Estimates for ideal, clean interfaces

Crystal & Method & Remark & Work of separation W$_{sep}$ [J m-2] \\
\hline
Ni$_{2}$Si(001) on top of Sc$_{4}$C$_{3}$(110) & ML-estimated r2SCAN+rVV10 & this method failed a lab check: work of separation & 3.45 \\
Ag(110) on top of InBi(001) & ML-estimated r2SCAN+rVV10 & - & 1.05 \\
Pt(110) on top of hexagonal CdSe(10$\bar{1}$0) & ML-estimated r2SCAN+rVV10 & this method failed a lab check: work of separation & 1.8 \\
Fd-3m Pd13Te3(111) on P63/mmc Ta2AlC(0001) & ML-estimated r2SCAN+rVV10 & - & 4.6 \\
CaAg(010) on top of RuAl$_{2}$(111) & ML-estimated r2SCAN+rVV10 & this method failed a lab check: work of separation & 1.66 \\
P42/mcm AgTaF6(001) on R-3c AlF3(01-12) & ML-estimated r2SCAN+rVV10 & - & 0.75 \\
HgIn(10$\bar{1}$4) on top of LaGa$_{2}$(10$\bar{1}$2) & ML-estimated r2SCAN+rVV10 & - & 1.89 \\
MgAu(100) on top of TiSi(110) & ML-estimated r2SCAN+rVV10 & - & 2.16 \\
SrTe(100) on top of LaN(100) & ML-estimated r2SCAN+rVV10 & - & 0.47 \\
Cmcm CrB(010) on F-43m BP(110) & ML-estimated r2SCAN+rVV10 & this method failed a lab check: work of separation & 3.19 \\
Pt(111) on top of Li(110) & ML-estimated r2SCAN+rVV10 & - & 3.47 \\
Re(0001) on top of Ba$_{3}$P$_{2}$O$_{8}$(0001) & ML-estimated r2SCAN+rVV10 & this method failed a lab check: work of separation & 0.61 \\
Y$_{4}$C$_{5}$(100) on top of FeRh(100) & ML-estimated r2SCAN+rVV10 & - & 2.22 \\
P21 Te2O5(001) on Fm-3m PbF2(111) & ML-estimated r2SCAN+rVV10 & - & 0.56 \\
Ti$_{2}$Se(110) on top of Cu(100) & ML-estimated r2SCAN+rVV10 & - & 2.79 \\
AlB2-type YSi$_{2}$(10$\bar{1}$1) on top of La$_{2}$O$_{2}$S(0001) & ML-estimated r2SCAN+rVV10 & this method failed a lab check: work of separation & 0.91 \\